# Predictions of a model fitted to DFT for real and hypothetical materials (not first-principles results)

[ML-HSE06 + SOC] interface of ZnTe with In₀.₁₂₅Al₀.₈₁₂₅Ga₀.₀₆₂₅As₀.₆₂₅P₀.₂₅Sb₀.₁₂₅, (001) orientation, at the in-plane lattice constant of InP (remark: this method failed a lab check): CBO (In₀.₁₂₅Al₀.₈₁₂₅Ga₀.₀₆₂₅As₀.₆₂₅P₀.₂₅Sb₀.₁₂₅ relative to ZnTe) = -0.7 eV
[ML-r2SCAN meta-GGA] PbBi₂Ge₃O₁₂Te in No. 198: K0 = 74 GPa
[ML-r2SCAN meta-GGA] TiGe₃B₂C₂ in No. 38, (110) slab: vacuum work function = 4.6 eV
[ML-r²SCAN+rVV10 with HSE06 band edges] PbS(100)/CsPbCl₃(100) junction: VBO (PbS relative to CsPbCl₃) = 0.4 eV
[ML-r2SCAN meta-GGA] gallium titanium oxide (GaTi₄O₅) in No. 139: intrinsic resistivity at 300 K = 62 uOhm cm
[ML-r2SCAN meta-GGA] Zn₂RhSn intermetallic in No. 123: shear elastic modulus = 33 GPa
[ML-r²SCAN+rVV10] BiAcOS₂ in No. 11, (001) slab: ionization potential = 5.3 eV
[ML-r²SCAN+D3] amorphous arsenic-antimony-selenium (15 at.% As, 9 at.% Sb and 76 at.% Se) (remark: a learned potential made the glass): estimated band gap excluding tail states = 1.4 eV
[ML-r²SCAN+rVV10] amorphous silicon-arsenic-selenium (52 at.% Si, 29 at.% As and 19 at.% Se) (remark: a learned potential made the glass): density = 3.5 g cm⁻³
[ML-r2SCAN meta-GGA] nickel-hafnium-boron metallic glass (63 at.% Ni, 12 at.% Hf and 25 at.% B) (remark: a learned potential made the glass; the modulus is about 15% above a fully relaxed glass's): Young's modulus = 151 GPa
[ML-r2SCAN meta-GGA] iron-hafnium-cobalt-silicon metallic glass (56 at.% Fe, 30 at.% Hf, 8 at.% Co and 6 at.% Si) (remark: a learned potential made the glass): E_form = -0.1 eV/atom
[ML-r2SCAN meta-GGA] a-Si₂₈La₉Sr₁.₉O₄₀.₃N₂₀.₈ (remark: a learned potential made the glass): estimated Eg (with band tails) = 3.3 eV
[ML-r2SCAN meta-GGA] Hg₆In₆Ti₈Sr₄BaO₃₆ in No. 174: enthalpy of formation = -2.4 eV/atom
[ML-r2SCAN meta-GGA] MnTh5Fe2 in I4/mmm, (001) surface: specific surface energy = 1.1 J m⁻²
[ML-HSE06 hybrid DFT] Sr₈SbP₄ in No. 12: estimated energy gap = 0.0 eV
[ML-r²SCAN+rVV10 with HSE06 band edges] Y₄C₅(010)/LaNbO₄(110) (remark: this method failed a lab check): n-SBH = 0.8 eV
[ML-r2SCAN meta-GGA] Mg2Ti3Pt23 in P2/m, (101) surface: specific surface energy = 1.9 J m⁻²
[ML-r2SCAN meta-GGA] hafnium tin sulfide (HfSnS₄) in No. 10, (112) slab: specific surface energy = 0.3 J m⁻²
[ML-r2SCAN meta-GGA] CdBa₃Sb₂O₉ in No. 164: isotopically pure average lattice thermal conductivity at 300 K (r2SCAN, BTE) = 3.0 W/m-K
[ML-HSE06 hybrid DFT] silver platinum silicide (Ag₃PtSi₂) in No. 214: estimated energy gap = 0.0 eV
[ML-r²SCAN+rVV10] Zr₁₀H₂₀CuMg₂O₄ in No. 1: enthalpy of formation = -1.0 eV/atom
[ML-RPBE] FeCo2 in P4/mmm, (110) surface: H adsorption energy (RPBE) = -0.4 eV
[ML-r²SCAN+U] sodium nickel plutonium oxide (Na₂NiPuO₆) in No. 14: hole effective mass mh* = 2.1 m_e
[ML-r2SCAN meta-GGA] lanthanum rhodium aluminum silicide (LaRh₂AlSi) in No. 129: unscreened plasma frequency = 3.9 eV
[ML-r²SCAN+rVV10] SrLaY₂Pt₄ intermetallic in No. 160: shear elastic modulus = 31 GPa
[ML-r²SCAN+rVV10] barium magnesium telluride (BaMg₄Te₅) in No. 198: shear elastic modulus = 12 GPa
[ML-r2SCAN meta-GGA] Ca₂Co₂Ga intermetallic in No. 71, (010) slab: vacuum work function = 3.2 eV
[an ML model of the study of adsorption in HSE06+D4 (starting from r²SCAN's structures)] yttrium zinc sulfide (Y₁₇Zn₇S₁₁) in No. 63, (001) slab: ΔE_Cl* (HSE06+D4) = -3.0 eV
[ML-r2SCAN meta-GGA] calcium tungsten oxide (Ca₃WO₆) in No. 148, one calcium and one tungsten atom with their lattice sites swapped, charge: 0: formation energy of a close antisite pair = 4.7 eV
[ML-r2SCAN meta-GGA] Ta2V4CrO16 in P-1: conduction-band effective mass = 3 m_e
[ML-r²SCAN+rVV10] CsTl2VSe4 in I-42m: conduction-band effective mass = 2.4 m_e
[an ML model of the study of adsorption in HSE06 (starting from r²SCAN's structures)] Na2Y2CuHg2 in I4/mmm, (100) surface: ΔE_ads(H₂O) at the HSE06 level = -0.7 eV